Crystal, Symmetry, Case, Theory, Remark, Result
Nb2VNi9P9, P-1, -, ML-r²SCAN+rVV10, -, modulus of rigidity (G) 89 GPa
LiI(100) grown on ZnIn2Se4(100), -, -, ML-r²SCAN+rVV10 with HSE06 band edges, -, barrier height for holes going from LiI to ZnIn2Se4 0.70 eV
C8H30N4O24Sc2, P2_1/c, -, ML-r²SCAN, -, effective mass of holes 18.2 mₑ
ScPO4(100) on top of CuGaS2(103), -, -, ML-r²SCAN+rVV10, this method failed a lab check, separation work 0.75 J/m2
K3PtF7, P4/mbm, indium atom occupying a potassium lattice site (In_K), ML-HSE, further charges may be stable, E(+/0) - E_VBM 2.46 eV
GaPaF6, Fm-3m, -, ML-r²SCAN, -, effective mass of holes 2.06 mₑ
ZnLu2GeN4, I-42m, -, ML-DD-RSH-CAM with spin-orbit coupling, -, predicted energy band gap 3.13 eV
"P63/mmc Zr(0001) on Pbcn CaNb2O6(100), fit 2", -, -, ML-r²SCAN+rVV10 with HSE06 band edges, this method failed a lab check, barrier height ΦBn 0.83 eV
Mg3Zn5Pt4O16 (010) surface, Cm, from the bulk band edges, ML-r²SCAN, -, E_vac − E_VBM 5.71 eV
a-S0.59Te0.2Ge0.14Sb0.07, -, -, ML-r²SCAN with HSE06's shift, a learned potential made the glass; this method failed a lab check, predicted Tauc gap 1.36 eV
Na3BaSr2Sb3, Amm2, at 300 K, ML-r²SCAN+rVV10, -, phonon thermal conductivity of the isotopically pure crystal 2.00 W/(m K)
Ir(110) contact to ML PtS2, -, -, ML-r²SCAN+rVV10 with HSE06 band edges, this method failed a lab check, barrier height ΦBn 1.27 eV
"BiOs deposited on amorphous HfO2, with 4.5 O/nm² at the interface", -, -, ML-r²SCAN, a learned potential made the glass; this method failed a lab check, EWF 4.77 eV
C22H10O4, P-1, -, ML-r²SCAN and r²SCAN+rVV10, -, high-frequency relative permittivity 3.74
a-B0.45Si0.43Al0.12O1.71, -, -, ML-r²SCAN with HSE06's shift, a learned potential made the glass; this method failed a lab check, predicted Tauc gap 7.73 eV
Ag2GeTe2S, Cmc21, Ag on Ge's site, ML-r²SCAN+rVV10 with HSE06 band edges, further charges may be stable, E(0/−) - E_VBM 0.23 eV
"crystalline Nb3Os deposited on amorphous Al2O3, with 7 O/nm² at the interface", -, -, ML-r²SCAN, a learned potential made the glass, W_sep (unrelaxed) 2.26 J/m2
titanium containing dissolved magnesium at 650 kelvin, -, -, ML-r²SCAN, -, Gibbs energy of GB segregation -0.17 eV
NaSc2Ti2Te6, P-3m1, -, "ML-r²SCAN+rVV10, from the Fermi surface", -, average Drude plasma frequency 1.26 eV
Ni5SiBi, P4/mmm, "neutral nickel vacancy (V_Ni), Ni-rich limit", ML-r²SCAN+rVV10, -, formation enthalpy 0.41 eV
Bi0.71Ge0.19Ga0.1 amorphous alloy, -, -, ML-r²SCAN with HSE06's shift, a learned potential made the glass; this method failed a lab check, predicted Tauc gap 0.69 eV
TiNb4N14, Cmmm, -, ML-r²SCAN, -, enthalpy of formation -0.54 eV/atom
Ca6HfO8, Fm-3m, T/K = 300, ML-r²SCAN, -, phonon thermal conductivity of the isotopically pure crystal 7.8 W/(m K)
Y4Nb2C3As3, C2/c, -, ML-r²SCAN, -, enthalpy of formation -0.96 eV/atom